Estimates for ideal, clean interfaces

{"compound": "Ibam V6Si5(011) on P-3m1 Sb2Te(0001)", "method": "surrogate r2SCAN+rVV10", "W_sep [J/m2]": 1.64}